Surrogate-model predictions

## corundum (Al2O3), substitutional C on the O site and an extra Cu atom between lattice sites side by side
surrogate HSE06 results
remark: shallow levels aren't counted
E(+6/+5) − E_VBM: 0.63 eV